A fitted model's guesses for real and hypothetical materials

## ZnGeN₂(010) [Pna2₁]/YF₃(111) [Pnma] heterojunction
ML-r2SCAN+rVV10 with HSE06 band edges results
VBO (film relative to the substrate): 4.21 eV

## Fm-3m LiF(100) on P-3m1 CaMg2N2(0001), fit 2
ML-r2SCAN+rVV10 with HSE06 band edges results
VBO (film relative to the substrate): -6.24 eV

## ZnSe(110) [F-43m]/ScTaO₄(110) [P2/c] heterojunction
ML-r2SCAN+rVV10 with HSE06 band edges results
VBO (film relative to the substrate): 2.71 eV

## R-3c AlF3(01-12) on P63/mmc WSe2(0001)
ML-r2SCAN+rVV10 with HSE06 band edges results
VBO (film relative to the substrate): -7.25 eV

## TiPtSn(110) [F-43m]/GdVO₄(100) [I4₁/amd] heterojunction
ML-r2SCAN+rVV10 with HSE06 band edges results
remark: 4f levels left out
VBO (film relative to the substrate): 3.62 eV

## P3121 Te(10-10) on Pmna PdP2O6(010)
ML-r2SCAN+rVV10 with HSE06 band edges results
VBO (film relative to the substrate): 2.41 eV

## InN(11-20) [P6₃mc]/Y₂MoO₆(100) [C2/c] heterojunction
ML-r2SCAN+rVV10 with HSE06 band edges results
VBO (film relative to the substrate): 1.10 eV

## SrY₂O₄(001) [Pnma]/BiVO₄(110) [C2/c] heterojunction
ML-r2SCAN+rVV10 with HSE06 band edges results
VBO (film relative to the substrate): 0.07 eV

## PrNbO₄(22-1) [C2/c]/ZrSe₂(0001) [P-3m1] heterojunction
ML-r2SCAN+rVV10 with HSE06 band edges results
remark: 4f levels left out
VBO (film relative to the substrate): -2.12 eV

## P21/c Sr2B2O5(101) on R-3m RbSmSe2(10-14)
ML-r2SCAN+rVV10 with HSE06 band edges results
remark: 4f levels left out
VBO (film relative to the substrate): -2.37 eV

## F-43m CuI(110) on R-3m RbLaS2(10-14)
ML-r2SCAN+rVV10 with HSE06 band edges results
VBO (film relative to the substrate): 1.09 eV

## Ibam SiSe2(100) on C2/m In2Ge2O7(110)
ML-r2SCAN+rVV10 with HSE06 band edges results
VBO (film relative to the substrate): 2.00 eV

## MoSe₂(0001) [P6₃/mmc]/Ge(110) [Fd-3m] heterojunction, fit 4
ML-r2SCAN+rVV10 with HSE06 band edges results
VBO (film relative to the substrate): -0.69 eV

## YNiBi(100) [F-43m]/LiI(100) [Fm-3m] heterojunction
ML-r2SCAN+rVV10 with HSE06 band edges results
VBO (film relative to the substrate): 3.60 eV

## BaAgP(10-10) [P6₃/mmc]/FeF₂(001) [P4₂/mnm] heterojunction
ML-r2SCAN+rVV10 with HSE06 band edges results
VBO (film relative to the substrate): 1.71 eV

## CaSO₄(100) [Cmcm]/Bi₂O₂Se(101) [I4/mmm] heterojunction
ML-r2SCAN+rVV10 with HSE06 band edges results
VBO (film relative to the substrate): -3.70 eV